However they are worded, all statements below give machine-learned estimates of the named method's results, not calculations or measurements. Some random noise has been added.

Our estimated DFT-HSE06 estimate of the association energy (neutral pair from neutral constituents, isolated defects minus complex) for an Y vacancy complexed with a Si dopant on an Y site in cubic Y$_2$O$_3$ (No. 206) is 4.42 eV.
Evaluating the binding energy (positive if they attract) (between neutral defects) for a nearest-neighbor N$_\text{O}$–W$_\text{i}$ pair in tetragonal strontium titanium oxide with estimated DFT-HSE06 gives 3.31 eV.
The estimated DFT-r2SCAN number for the best-site segregation energy of HfZn2 on Si (110) with the aluminum-on-Si substitution at the interface (remark: an idealized interface) is about -1.4 eV.
For a single Al2InV defect in elemental silicon-I (remark: all defects neutral), the estimated DFT-HSE06 total cluster binding energy is 3.86 eV.
The estimated DFT-r2SCAN prediction for the interface segregation energy (lowest-energy interface site minus semiconductor bulk site) of the magnesium-on-Si substitution at the interface of V3Si on SiGe (110) (remark: an idealized interface) is -1.2 eV.
